Neural-network predictions for materials that may not exist (not calculations).

orthorhombic As14 Mg1 Si1 [Amm2, no. 38]
functional: ML-r²SCAN
formation energy: -0.04 eV per atom

tetragonal Ag1 Al3 Ba1 Ir3 [P4/mmm, no. 123]
functional: ML-r²SCAN
formation energy: -0.70 eV per atom

cubic germanium monoselenide [Fm$\bar{3}$m, no. 225]
functional: ML-r2SCAN+rVV10
formation energy: -0.13 eV per atom

trigonal Ba1 Mg1 O2 [P3$_1$21, no. 152]
functional: ML-r²SCAN
formation energy: -2.84 eV per atom

monoclinic calcium gallate [P2$_1$, no. 4]
functional: ML-r2SCANh
formation energy: -2.47 eV per atom

orthorhombic N3 W1 Zr3 [Cmcm, no. 63]
functional: ML-r²SCAN
formation energy: -1.52 eV per atom

tetragonal Dy2 Ga2 In1 [P4$_2$mc, no. 105]
functional: ML-r²SCAN
formation energy: -0.69 eV per atom

rhombohedral Ag5 Au10 Ba6 Sr4 [R$\bar{3}$c, no. 167]
functional: ML-r²SCAN
formation energy: -0.63 eV per atom